## Al2O3 covered by largely disordered LuV
ML-r2SCAN results
remark: a learned potential made the glass
work per unit area to separate the interface without relaxation: 4.32 J/m2

## ZrO2 covered by BaGa
ML-r2SCAN results
remark: a learned potential made the glass
work per unit area to separate the interface without relaxation: 2.39 J/m2

## HfO2 covered by Nb3Ba
ML-r2SCAN results
remark: a learned potential made the glass
work per unit area to separate the interface without relaxation: 2.20 J/m2

## CuPd on amorphous HfO2
ML-r2SCAN results
remark: a learned potential made the glass
work per unit area to separate the interface without relaxation: 1.28 J/m2

## CaRu on amorphous SiO2
ML-r2SCAN results
remark: a learned potential made the glass
work per unit area to separate the interface without relaxation: 2.09 J/m2

## HfO2 covered by CdV
ML-r2SCAN results
remark: a learned potential made the glass
work per unit area to separate the interface without relaxation: 0.93 J/m2

## Rh3Mo on amorphous HfSiO4
ML-r2SCAN results
remark: a learned potential made the glass
work per unit area to separate the interface without relaxation: 1.05 J/m2

## Al2O3 covered by Fe3Zn
ML-r2SCAN results
remark: a learned potential made the glass
work per unit area to separate the interface without relaxation: 1.17 J/m2

## HfO2 covered by AuZr
ML-r2SCAN results
remark: a learned potential made the glass
work per unit area to separate the interface without relaxation: 3.03 J/m2

## HfO2 covered by Y3W
ML-r2SCAN results
remark: a learned potential made the glass
work per unit area to separate the interface without relaxation: 3.57 J/m2

## Al2O3 covered by crystalline Cr3MoC4, interfacial oxygen 2 nm⁻²
ML-r2SCAN results
remark: a learned potential made the glass
work per unit area to separate the interface without relaxation: 2.07 J/m2

## HfSiO4 covered by largely disordered Hf3Ir
ML-r2SCAN results
remark: a learned potential made the glass
work per unit area to separate the interface without relaxation: 3.31 J/m2

## IrAl on amorphous SiO2
ML-r2SCAN results
remark: a learned potential made the glass
work per unit area to separate the interface without relaxation: 0.99 J/m2

## SiO2 covered by Ir3La
ML-r2SCAN results
remark: a learned potential made the glass
work per unit area to separate the interface without relaxation: 1.39 J/m2

## ZrO2 covered by crystalline MoZrN2, interfacial oxygen 7 nm⁻²
ML-r2SCAN results
remark: a learned potential made the glass
work per unit area to separate the interface without relaxation: 4.35 J/m2

## Al2O3 covered by Pt3Ta, interfacial oxygen 2 nm⁻²
ML-r2SCAN results
remark: a learned potential made the glass
work per unit area to separate the interface without relaxation: 2.36 J/m2

## crystalline Ti3TaC4 on amorphous HfO2
ML-r2SCAN results
remark: a learned potential made the glass
work per unit area to separate the interface without relaxation: 1.60 J/m2

## HfSiO4 covered by BaTi
ML-r2SCAN results
remark: a learned potential made the glass
work per unit area to separate the interface without relaxation: 2.52 J/m2

## crystalline NiW on amorphous Al2O3
ML-r2SCAN results
remark: a learned potential made the glass
work per unit area to separate the interface without relaxation: 2.51 J/m2

## Al2O3 covered by Ba3Nb
ML-r2SCAN results
remark: a learned potential made the glass
work per unit area to separate the interface without relaxation: 2.45 J/m2

## HfO2 covered by AuV
ML-r2SCAN results
remark: a learned potential made the glass
work per unit area to separate the interface without relaxation: 1.92 J/m2

## ZrO2 covered by largely disordered HfRu
ML-r2SCAN results
remark: a learned potential made the glass
work per unit area to separate the interface without relaxation: 4.33 J/m2

## ZrO2 covered by crystalline Nb3VN4, interfacial oxygen 4.5 nm⁻²
ML-r2SCAN results
remark: a learned potential made the glass
work per unit area to separate the interface without relaxation: 4.21 J/m2

## ZrO2 covered by Re3Pb, interfacial oxygen 2 nm⁻²
ML-r2SCAN results
remark: a learned potential made the glass
work per unit area to separate the interface without relaxation: 1.13 J/m2

## HfO2 covered by crystalline MoTiN2
ML-r2SCAN results
remark: a learned potential made the glass
work per unit area to separate the interface without relaxation: 1.99 J/m2

## crystalline HfN on amorphous HfO2
ML-r2SCAN results
remark: a learned potential made the glass
work per unit area to separate the interface without relaxation: 2.78 J/m2

## Ag3Bi on amorphous SiO2
ML-r2SCAN results
remark: a learned potential made the glass
work per unit area to separate the interface without relaxation: 0.04 J/m2

## ZrO2 covered by crystalline IrTaN2
ML-r2SCAN results
remark: a learned potential made the glass
work per unit area to separate the interface without relaxation: 1.83 J/m2

## Fe3Si on amorphous HfO2
ML-r2SCAN results
remark: a learned potential made the glass
work per unit area to separate the interface without relaxation: 1.81 J/m2

## HfO2 covered by Zn3Ni
ML-r2SCAN results
remark: a learned potential made the glass
work per unit area to separate the interface without relaxation: 0.98 J/m2

## crystalline ReZr on amorphous Al2O3 with 4.5 O/nm² between them
ML-r2SCAN results
remark: a learned potential made the glass
work per unit area to separate the interface without relaxation: 3.18 J/m2

## ZrO2 covered by crystalline Zr3TiC4
ML-r2SCAN results
remark: a learned potential made the glass
work per unit area to separate the interface without relaxation: 2.38 J/m2